| Formula | Symmetry | Method | Remark | Result |
|---|---|---|---|---|
| Hf(0001) on NbC(001) (rock salt structure) | - | ML-r2SCAN+rVV10 | this method failed a lab check | W_adh (upper limit 2 × metal surface energy) 3.64 J/m^2 |
| barium platinum oxide (Ba4Pt3O9) | P1 | ML-r2SCAN+rVV10 | - | hole density-of-states effective mass 8.4 m0 |
| B12 Cd1 F2 H8 O5 | P-1 | ML-r2SCAN+rVV10 shifted to the HSE06 gap | - | theoretical maximum power conversion efficiency of a 0.5 μm thick solar cell from direct absorption 0.0 % |
| Ga8 N1 P7 | F-43m | ML-r2SCAN | - | vibrational free energy F_vib at T = 1000 K -292 meV per atom |
| rubidium copper plutonium oxide (RbCuPuO3) | P21/m | ML-r2SCAN shifted to the HSE06 gap | - | estimated absorption onset relative to the band gap 0.075 eV |
| NpIn2BiPW8 | Immm | ML-r2SCAN | - | lowest plasmon frequency 19.1 eV |
| Al2 Ge1 S1 | I-42d | ML-r2SCAN | - | elastic tensor component C13 53 GPa |
| gold cobalt silicide (AuCo15Si4) | P4/mmm | ML-r2SCAN | - | 633 nm reflectance 61.5 % |